# Neural-network predictions for real and hypothetical materials

Within ML-GGA-PBEsol, La₂PdC (space group P1̄, no. 2) is found to have a bulk resistivity at room temperature of 90 micro-ohm cm.
Within ML-GGA-PBEsol, Sc₄SnS₂ (space group Cmcm, no. 63) is found to have a bulk resistivity at room temperature of 75 micro-ohm cm.
Within ML-r²SCAN, MnNi₃Al₄ (space group Cmmm, no. 65) is found to have a bulk resistivity at room temperature of 13.8 micro-ohm cm.
Y₈NiAu₂ (space group C2/m, no. 12) was studied in ML-r²SCAN, where its bulk resistivity at room temperature equals 119 micro-ohm cm.
Within ML-r²SCAN, Si₅NiB₃ (space group Pc, no. 7) is found to have a bulk resistivity at room temperature of 28.3 micro-ohm cm.
Zr₃Mn₄Fe₃Ni₂ (space group Fm3̄m, no. 225) was studied in ML-r²SCAN, where its bulk resistivity at room temperature equals 84 micro-ohm cm.
Within ML-r²SCAN, Ca6AlSi2 (space group Immm) is found to have a bulk resistivity at room temperature of 92 micro-ohm cm.
Ba₅Zn₅Sn (space group P6̄m2, no. 187) was studied in ML-PBEsol with spin–orbit coupling, where its bulk resistivity at room temperature equals 116 micro-ohm cm.
Fe5O5N (space group C2/m) was studied in ML-GGA-PBEsol, where its bulk resistivity at room temperature equals 103 micro-ohm cm.
AlSb₂ (space group Fd3̄m, no. 227) was studied in ML-r²SCAN, where its bulk resistivity at room temperature equals 36.3 micro-ohm cm.
Zr₂Nb₄BiPC₄ (space group Pmmm, no. 47) was studied in ML-r²SCAN, where its bulk resistivity at room temperature equals 34.8 micro-ohm cm.
LaNiBe₄ (space group R3m, no. 160) was studied in ML-r²SCAN, where its bulk resistivity at room temperature equals 47 micro-ohm cm.
Within ML-r²SCAN, Y5CoSe4 (space group P-62m) is found to have a bulk resistivity at room temperature of 97 micro-ohm cm.
Within ML-r²SCAN, Hf₉Sc₃Al₃SnN₁₃ (space group P6̄m2, no. 187) is found to have a bulk resistivity at room temperature of 32.6 micro-ohm cm.
Zr₄CuGa (space group Cccm, no. 66) was studied in ML-r²SCAN, where its bulk resistivity at room temperature equals 87 micro-ohm cm.
Y₂Ni₃Ge (space group P6₃/mmc, no. 194) was studied in ML-r²SCAN, where its bulk resistivity at room temperature equals 41.0 micro-ohm cm.
Within ML-r²SCAN, ScHfFe₂Co₂Sn₂ (space group P4̄m2, no. 115) is found to have a bulk resistivity at room temperature of 29.1 micro-ohm cm.
Within ML-GGA-PBEsol, V₃Cr₃Ge₂ (space group R3m, no. 160) is found to have a bulk resistivity at room temperature of 42.1 micro-ohm cm.
Within ML-r²SCAN, Ti₃Nb₆Sn₂Rh (space group Cm, no. 8) is found to have a bulk resistivity at room temperature of 114 micro-ohm cm.
Sc₄AgAu₅ (space group P4/nmm, no. 129) was studied in ML-GGA-PBEsol, where its bulk resistivity at room temperature equals 22.6 micro-ohm cm.
NbTa3C4 (space group Pm-3m) was studied in ML-PBEsol with spin–orbit coupling, where its bulk resistivity at room temperature equals 16.5 micro-ohm cm.
Within ML-PBEsol with spin–orbit coupling, TiTaN (space group P3̄1m, no. 162) is found to have a bulk resistivity at room temperature of 22.2 micro-ohm cm.
Within ML-r²SCAN, ErHfN₂ (space group Fd3̄m, no. 227) is found to have a bulk resistivity at room temperature of 13.5 micro-ohm cm.
Within ML-GGA-PBEsol, DyAlB₄ (space group Cmmm, no. 65) is found to have a bulk resistivity at room temperature of 10.5 micro-ohm cm.
Sc₂VB₆ (space group P6/mmm, no. 191) was studied in ML-r²SCAN, where its bulk resistivity at room temperature equals 13.2 micro-ohm cm.
Within ML-GGA-PBEsol, ZrTiNb (space group Imma) is found to have a bulk resistivity at room temperature of 95 micro-ohm cm.
Within ML-GGA-PBEsol, KCa₃Si₂Ag₃Sn (space group P2/m, no. 10) is found to have a bulk resistivity at room temperature of 45.3 micro-ohm cm.
Within ML-r²SCAN, NiSi (space group Pm-3m) is found to have a bulk resistivity at room temperature of 24.2 micro-ohm cm.
Mo4Hf3N7 (space group R3) was studied in ML-r²SCAN, where its bulk resistivity at room temperature equals 112 micro-ohm cm.
Within ML-GGA-PBEsol, NdNi2Ge6B3 (space group R3) is found to have a bulk resistivity at room temperature of 41.8 micro-ohm cm.
Sc₅PdPt₄ (space group P4/mmm, no. 123) was studied in ML-GGA-PBEsol, where its bulk resistivity at room temperature equals 13.6 micro-ohm cm.
Y₂Ca₂Sn (space group P4₂/mnm, no. 136) was studied in ML-r²SCAN, where its bulk resistivity at room temperature equals 99 micro-ohm cm.